Formula, Theory, Remark, n-type Schottky barrier height [eV]
YSb/GaN(10-10), ML-r2SCAN with HSE06 band edges, this method failed a lab check, 0.89